Estimated by a model fitted to DFT

film of CuTe(001) on TaN(10-10) (P-62m) | ML-predicted r²SCAN+rVV10 | work of separation: 1.7 J/m²
film of PdSi(111) on trigonal La2O3(0001) | ML-predicted r²SCAN+rVV10 (remark: this method failed a lab check: work of separation) | work of separation: 1.2 J/m²
R-3m PdCoO2(01-15) on P63mc AlN(11-20) | ML-predicted r²SCAN+rVV10 (remark: this method failed a lab check: work of separation) | work of separation: 2 J/m²
film of SrTl(110) on Rb3AuO(110) | ML-predicted r²SCAN+rVV10 (remark: this method failed a lab check: work of separation) | work of separation: 0.8 J/m²
film of Pt(100) on PtGeSe(010) | ML-predicted r²SCAN+rVV10 (remark: this method failed a lab check: work of separation) | work of separation: 2.3 J/m²
P63/mcm Sc5Ge3(10-10) on Cc BiScO3(010) | ML-predicted r²SCAN+rVV10 (remark: this method failed a lab check: work of separation) | work of separation: 3.9 J/m²
film of Lu2Sn2O7(110) on CsAu(110) | ML-predicted r²SCAN+rVV10 | work of separation: 0.9 J/m²
film of YTaO4(001) on AlN(11-20) | ML-predicted r²SCAN+rVV10 | work of separation: 2.9 J/m²
film of NbIr(101) on AlF3(11-20) | ML-predicted r²SCAN+rVV10 (remark: this method failed a lab check: work of separation) | work of separation: 0.9 J/m²
film of Ir(100) on ZnWO4(110) | ML-predicted r²SCAN+rVV10 (remark: this method failed a lab check: work of separation) | work of separation: 1.9 J/m²
P6222 NbSi2(0001) on Pm-3m ScPd3(100) | ML-predicted r²SCAN+rVV10 | work of separation: 3.8 J/m²
film of NdSb(100) on BaCl2(100) | ML-predicted r²SCAN+rVV10 (remark: this method failed a lab check: work of separation) | work of separation: 0.6 J/m²
film of Pd5B2(201) on BiFeO3(11-20) | ML-predicted r²SCAN+rVV10 (remark: this method failed a lab check: work of separation) | work of separation: 1.8 J/m²
film of YNi2(110) on Lu2O3(110) | ML-predicted r²SCAN+rVV10 (remark: this method failed a lab check: work of separation) | work of separation: 2.1 J/m²
film of TiO2(100) (P42/mnm) on BaHCl(001) | ML-predicted r²SCAN+rVV10 | work of separation: 0.6 J/m²
film of TaN(11-20) (P-6m2) on NiGe(101) | ML-predicted r²SCAN+rVV10 | work of separation: 3.1 J/m²
I4/mmm TiH2(112) on R-3m RbSmSe2(10-14) | ML-predicted r²SCAN+rVV10 (remark: this method failed a lab check: work of separation) | work of separation: 1 J/m²
film of PrMg(111) on Ta2N(11-2-1) | ML-predicted r²SCAN+rVV10 | work of separation: 2.7 J/m²
film of MgBe2N2(0001) on NiPS3(001) | ML-predicted r²SCAN+rVV10 | work of separation: 0.4 J/m²
film of Sc2C(0001) on NbP(103) | ML-predicted r²SCAN+rVV10 | work of separation: 3.5 J/m²
film of BaCu2Se2(100) on InGaN2(010) [wurtzite (10-10)] | ML-predicted r²SCAN+rVV10 | work of separation: 1.9 J/m²
film of La3TaO7(100) on CdO(100) | ML-predicted r²SCAN+rVV10 | work of separation: 1 J/m²
film of Ir3Si(110) on TiP2S6(100) | ML-predicted r²SCAN+rVV10 (remark: this method failed a lab check: work of separation) | work of separation: 1.9 J/m²
R-3m PdCoO2(01-15) on Pnma ZrGe(010) | ML-predicted r²SCAN+rVV10 | work of separation: 3.6 J/m²
film of Ni(001) on TaN-terminated TaN(0001) (ε-TaN structure) | ML-predicted r²SCAN+rVV10 (remark: this method has passed no lab check, and failed one on pairs that react) | work of separation: 3.1 J/m²
P63/m Nb3Se4(10-10) on Fm-3m LiI(110) | ML-predicted r²SCAN+rVV10 (remark: this method failed a lab check: work of separation) | work of separation: 0.5 J/m²
film of Sn(100) on KBr(001) (rock salt structure) | ML-predicted r²SCAN+rVV10 (remark: this method failed a lab check: a work of adhesion's change between two substrates) | work of separation: 0.3 J/m²
film of HfSe3(001) on AgTcO4(001) | ML-predicted r²SCAN+rVV10 | work of separation: 0.3 J/m²
film of TaS2(0001) on LaPd3(100) | ML-predicted r²SCAN+rVV10 | work of separation: 2.1 J/m²
film of TiN(100) on WSi2(101) | ML-predicted r²SCAN+rVV10 | work of separation: 1.7 J/m²
film of HfC(100) on KrF2(101) | ML-predicted r²SCAN+rVV10 (remark: this method failed a lab check: work of separation) | work of separation: 4 J/m²
film of Zr(10-10) on Ti2N(210) | ML-predicted r²SCAN+rVV10 | work of separation: 4 J/m²